A fitted model's guesses for known or invented materials.

Q: What does ML-r2SCAN with hybrid band edges give for amorphous Si1O0.44N1.04 on SiGe (remark: a learned potential made the glass; this method failed a lab check)?
A: The conduction band offset (Si1O0.44N1.04 relative to SiGe) is 2.51 eV.

Q: What does ML-r2SCAN with hybrid band edges give for an amorphous Ge0.9Fe0.1O1.95 gate dielectric on 1L-MoTe2 (remark: a learned potential made the glass; this method failed a lab check)?
A: The conduction band offset (Ge0.9Fe0.1O1.95 relative to MoTe2) is 0.10 eV.

Task: estimate the ML-r2SCAN with hybrid band edges result for amorphous N0.8Zn0.2O1.4 on GaAs (remark: a learned potential made the glass; this method failed a lab check).
Answer: conduction band offset (N0.8Zn0.2O1.4 relative to GaAs) 2.10 eV

Q: What does ML-r2SCAN with hybrid band edges give for an amorphous Ge0.8Al0.2O1.9 gate dielectric on 4H-SiC (remark: a learned potential made the glass; this method failed a lab check)?
A: The conduction band offset (Ge0.8Al0.2O1.9 relative to 4H-SiC) is 0.13 eV.

Task: estimate the ML-r2SCAN with hybrid band edges result for an amorphous Ga0.7La0.3O1.5 gate dielectric on 1L-MoS2 (remark: a learned potential made the glass; this method failed a lab check).
Answer: conduction band offset (Ga0.7La0.3O1.5 relative to MoS2) 1.77 eV

Task: estimate the ML-r2SCAN with hybrid band edges result for an amorphous Al0.9Y0.1O1.5 gate dielectric on Ge (remark: a learned potential made the glass; this method failed a lab check).
Answer: conduction band offset (Al0.9Y0.1O1.5 relative to Ge) 2.78 eV

Q: What does ML-r2SCAN with hybrid band edges give for an amorphous BaTiO3 gate dielectric on 1L-WS2 (remark: a learned potential made the glass; this method failed a lab check)?
A: The conduction band offset (BaTiO3 relative to WS2) is 3.03 eV.

Q: What does ML-r2SCAN with hybrid band edges give for an amorphous B0.8Sc0.2O1.5 gate dielectric on GaN (remark: a learned potential made the glass; this method failed a lab check)?
A: The conduction band offset (B0.8Sc0.2O1.5 relative to GaN) is 3.94 eV.

Q: What does ML-r2SCAN with hybrid band edges give for an amorphous Si0.7Nb0.3O1.84N0.2 gate dielectric on GaN (remark: a learned potential made the glass; this method failed a lab check)?
A: The conduction band offset (Si0.7Nb0.3O1.84N0.2 relative to GaN) is 1.76 eV.

Q: What does ML-r2SCAN with hybrid band edges give for an amorphous Pr0.7Al0.3O1.5 gate dielectric on GaN (remark: a learned potential made the glass; this method failed a lab check; 4f levels left out)?
A: The conduction band offset (Pr0.7Al0.3O1.5 relative to GaN) is 1.78 eV.

Q: What does ML-r2SCAN with hybrid band edges give for amorphous ZrO2 on Ga2AsSb (remark: a learned potential made the glass; this method failed a lab check)?
A: The conduction band offset (ZrO2 relative to Ga2AsSb) is 1.93 eV.

Q: What does ML-r2SCAN with hybrid band edges give for an amorphous Ta0.7Y0.3O2.2 gate dielectric on Si3Ge (remark: a learned potential made the glass; this method failed a lab check)?
A: The conduction band offset (Ta0.7Y0.3O2.2 relative to Si3Ge) is 1.13 eV.

Q: What does ML-r2SCAN with hybrid band edges, after melting in r2SCAN give for an amorphous Y2O3 gate dielectric on InAs (remark: this method failed a lab check)?
A: The conduction band offset (Y2O3 relative to InAs) is 3.05 eV.

Q: What does ML-r2SCAN with hybrid band edges give for an amorphous Be0.6Al0.4O1.03N0.11 gate dielectric on GaN (remark: a learned potential made the glass; this method failed a lab check)?
A: The conduction band offset (Be0.6Al0.4O1.03N0.11 relative to GaN) is 2.66 eV.

Q: What does ML-r2SCAN with hybrid band edges give for amorphous Mg0.8Hf0.2O1.2 on 4H-SiC (remark: a learned potential made the glass; this method failed a lab check)?
A: The conduction band offset (Mg0.8Hf0.2O1.2 relative to 4H-SiC) is 0.18 eV.

Task: estimate the ML-r2SCAN with hybrid band edges result for amorphous Al0.5B0.5O0.91N0.39 on monolayer WSe2 (remark: a learned potential made the glass; this method failed a lab check).
Answer: conduction band offset (Al0.5B0.5O0.91N0.39 relative to WSe2) 1.79 eV

Task: estimate the ML-r2SCAN with hybrid band edges result for an amorphous Ta0.7La0.3O1.89N0.21 gate dielectric on 4H-SiC (remark: a learned potential made the glass; this method failed a lab check).
Answer: conduction band offset (Ta0.7La0.3O1.89N0.21 relative to 4H-SiC) 0.14 eV

Q: What does ML-r2SCAN with hybrid band edges give for an amorphous BO1.09N0.27 gate dielectric on Ge (remark: a learned potential made the glass; this method failed a lab check)?
A: The conduction band offset (B1O1.09N0.27 relative to Ge) is 4.59 eV.

Q: What does ML-r2SCAN with hybrid band edges give for an amorphous Al0.9Sn0.1O1.13N0.28 gate dielectric on Ge (remark: a learned potential made the glass; this method failed a lab check)?
A: The conduction band offset (Al0.9Sn0.1O1.13N0.28 relative to Ge) is 1.54 eV.

Q: What does ML-r2SCAN with hybrid band edges give for an amorphous Ta0.6Ti0.4O2.3 gate dielectric on GaAs (remark: a learned potential made the glass; this method failed a lab check)?
A: The conduction band offset (Ta0.6Ti0.4O2.3 relative to GaAs) is 0.90 eV.

Q: What does ML-r2SCAN with hybrid band edges give for an amorphous Sc0.5Ti0.5O1.27N0.32 gate dielectric on 4H-SiC (remark: a learned potential made the glass; this method failed a lab check)?
A: The conduction band offset (Sc0.5Ti0.5O1.27N0.32 relative to 4H-SiC) is -0.55 eV.

Task: estimate the ML-r2SCAN with hybrid band edges result for amorphous Al0.6Ca0.4O1.11N0.12 on GaN (remark: a learned potential made the glass; this method failed a lab check).
Answer: conduction band offset (Al0.6Ca0.4O1.11N0.12 relative to GaN) 1.86 eV

Task: estimate the ML-r2SCAN with hybrid band edges result for an amorphous Nb0.6Ge0.4O2.3 gate dielectric on GaN (remark: a learned potential made the glass; this method failed a lab check).
Answer: conduction band offset (Nb0.6Ge0.4O2.3 relative to GaN) 1.10 eV

Task: estimate the ML-r2SCAN with hybrid band edges result for an amorphous Lu2Hf2O7 gate dielectric on 1L-WS2 (remark: a learned potential made the glass; this method failed a lab check).
Answer: conduction band offset (Lu2Hf2O7 relative to WS2) 2.54 eV

Q: What does ML-r2SCAN with hybrid band edges give for an amorphous Al0.7B0.3O1.5 gate dielectric on SiGe3 (remark: a learned potential made the glass; this method failed a lab check)?
A: The conduction band offset (Al0.7B0.3O1.5 relative to SiGe3) is 2.96 eV.

Q: What does ML-r2SCAN with hybrid band edges give for an amorphous Be0.9Ti0.1O1.1 gate dielectric on GaN (remark: a learned potential made the glass; this method failed a lab check)?
A: The conduction band offset (Be0.9Ti0.1O1.1 relative to GaN) is 2.03 eV.

Q: What does ML-r2SCAN with hybrid band edges give for an amorphous Si2Tb2O7 gate dielectric on 4H-SiC (remark: a learned potential made the glass; this method failed a lab check; 4f levels left out)?
A: The conduction band offset (Si2Tb2O7 relative to 4H-SiC) is 1.59 eV.

Q: What does ML-r2SCAN with hybrid band edges give for amorphous GaTbO3 on SiGe (remark: a learned potential made the glass; this method failed a lab check; 4f levels left out)?
A: The conduction band offset (GaTbO3 relative to SiGe) is 1.14 eV.

Q: What does ML-r2SCAN with hybrid band edges give for an amorphous In0.9Hf0.1O1.55 gate dielectric on InAs (remark: a learned potential made the glass; this method failed a lab check)?
A: The conduction band offset (In0.9Hf0.1O1.55 relative to InAs) is 0.40 eV.

Task: estimate the ML-r2SCAN with hybrid band edges result for an amorphous Si0.7Ge0.3O1.7 gate dielectric on 4H-SiC (remark: a learned potential made the glass; this method failed a lab check).
Answer: conduction band offset (Si0.7Ge0.3O1.7 relative to 4H-SiC) 1.90 eV

Q: What does ML-r2SCAN with hybrid band edges give for an amorphous Al2O3 gate dielectric on InGaAs2 (remark: a learned potential made the glass; this method failed a lab check)?
A: The conduction band offset (Al2O3 relative to InGaAs2) is 3.05 eV.

Q: What does ML-r2SCAN with hybrid band edges give for amorphous Sc0.6Sn0.4O1.7 on 4H-SiC (remark: a learned potential made the glass; this method failed a lab check)?
A: The conduction band offset (Sc0.6Sn0.4O1.7 relative to 4H-SiC) is -0.60 eV.